Estimated by a model fitted to DFT

ML-predicted r2SCAN+rVV10 run on Pmmn Cu3Al(100) on Fddd Ag2SeO4(001) (remark: this method failed a lab check: work of separation) finished: ideal work of separation (W_sep) = 2 J/m²
ML-predicted r2SCAN+rVV10 run on TbZn(100) with a holmium(0001) overlayer finished: ideal work of separation (W_sep) = 2.56 J/m²
ML-predicted r2SCAN+rVV10 run on dimolybdenum carbide (101) with a CoPt(101) overlayer finished: ideal work of separation (W_sep) = 3.71 J/m²
ML-predicted r2SCAN+rVV10 run on Sr4P2O(101) with a SrSn(010) overlayer (remark: this method failed a lab check: work of separation) finished: ideal work of separation (W_sep) = 0.78 J/m²
ML-predicted r2SCAN+rVV10 run on I-42d AgInSe2(101) on F-43m ErNiSb(110) finished: ideal work of separation (W_sep) = 1.34 J/m²
ML-predicted r2SCAN+rVV10 run on Im-3m W(110) on Pca21 HfO2(100) (remark: this method failed a lab check: work of separation) finished: ideal work of separation (W_sep) = 2.18 J/m²
ML-predicted r2SCAN+rVV10 run on barium chloride (001) with a barium tritelluride (101) overlayer finished: ideal work of separation (W_sep) = 0.51 J/m²
ML-predicted r2SCAN+rVV10 run on palladium sulfide (101) with a hafnium silicate (101) overlayer finished: ideal work of separation (W_sep) = 0.92 J/m²